an ML model of a dielectric-dependent hybrid + spin-orbit coupling gives lanthanum scandate/barium stannate, pseudomorphic on BiScO3(001) (remark: this method failed a lab check) an electron barrier from the first layer into the second of -3.36 eV.
an ML model of a dielectric-dependent hybrid + spin-orbit coupling predicts that lanthanum gallate/Ba0.5Pb0.5TiO3, pseudomorphic on KNbO3(001) (remark: this method failed a lab check) has an electron barrier from the first layer into the second of -2.05 eV.
an ML model of a dielectric-dependent hybrid + spin-orbit coupling predicts that KTa0.75Nb0.25O3/SrSn0.25Ti0.75O3 on LaAl0.25Sc0.75O3(001) (remark: this method failed a lab check) has an electron barrier from the first layer into the second of 0.34 eV.
an ML model of a dielectric-dependent hybrid + spin-orbit coupling gives KTa0.25Nb0.75O3/Ba0.5Sr0.5Hf0.75Sn0.25O3, pseudomorphic on PbTiO3(001) (remark: this method failed a lab check) an electron barrier from the first layer into the second of 3.18 eV.
an ML model of a dielectric-dependent hybrid + spin-orbit coupling gives potassium tantalate/strontium zirconate, pseudomorphic on BaSnO3(001) (remark: this method failed a lab check) an electron barrier from the first layer into the second of 1.90 eV.
an ML model of a dielectric-dependent hybrid + spin-orbit coupling gives La0.5Bi0.5ScO3/Ba0.5Ca0.5TiO3, pseudomorphic on BiInO3(001) (remark: this method failed a lab check) an electron barrier from the first layer into the second of -1.17 eV.
an ML model of a dielectric-dependent hybrid + spin-orbit coupling gives β-Al0.25In0.5Ga1.25O3/β-(Al0.625Ga0.375)2O3, pseudomorphic on β-Al0.25Sc0.5Ga1.25O3(−201) (remark: this method failed a lab check) an electron barrier from the first layer into the second of 1.18 eV.
an ML model of a dielectric-dependent hybrid + spin-orbit coupling gives potassium metaantimonate/silver tantalate, pseudomorphic on AgSbO3(001) (remark: this method failed a lab check) an electron barrier from the first layer into the second of 2.70 eV.
an ML model of a dielectric-dependent hybrid + spin-orbit coupling predicts that lanthanum gallate/calcium stannate, pseudomorphic on LaAlO3(001) (remark: this method failed a lab check) has an electron barrier from the first layer into the second of -1.02 eV.
an ML model of a dielectric-dependent hybrid + spin-orbit coupling gives Ba0.5Pb0.5TiO3/SrZrO3 on LaLuO3(001) (remark: this method failed a lab check) an electron barrier from the first layer into the second of 2.16 eV.
an ML model of a dielectric-dependent hybrid + spin-orbit coupling predicts that β-Al1.25In0.25Ga0.5O3/β-Al1.5Ga0.5O3 on β-Ga2O3(−201) (remark: this method failed a lab check) has an electron barrier from the first layer into the second of 0.41 eV.
an ML model of a dielectric-dependent hybrid + spin-orbit coupling predicts that YAl0.25In0.75O3/silver tantalate, pseudomorphic on Sr0.5Ca0.5TiO3(001) (remark: this method failed a lab check) has an electron barrier from the first layer into the second of -1.69 eV.
an ML model of a dielectric-dependent hybrid + spin-orbit coupling gives silver tantalate/calcium hafnate, pseudomorphic on La0.5Y0.5Al0.5Lu0.5O3(001) (remark: this method failed a lab check) an electron barrier from the first layer into the second of 2.60 eV.
an ML model of a dielectric-dependent hybrid + spin-orbit coupling gives LaAl0.25Sc0.75O3/BiLuO3, pseudomorphic on SrZr0.75Sn0.25O3(001) (remark: this method failed a lab check) an electron barrier from the first layer into the second of -1.63 eV.
an ML model of a dielectric-dependent hybrid + spin-orbit coupling gives lead titanate/LaAl0.75Sc0.25O3, pseudomorphic on NaTa0.5Sb0.5O3(001) (remark: this method failed a lab check) an electron barrier from the first layer into the second of 2.47 eV.
an ML model of a dielectric-dependent hybrid + spin-orbit coupling gives β-(Al0.75In0.25)2O3/β-Ga2O3, pseudomorphic on β-Al0.75Ga1.25O3(−201) (remark: this method failed a lab check) an electron barrier from the first layer into the second of -0.95 eV.